These calculated values have been blurred a little, so none is exact

We ran approximate HSE06 on the Ti_Hf-V_O pair in ferroelectric orthorhombic HfO2 and found that its binding energy with pair and constituents neutral is 0.58 eV.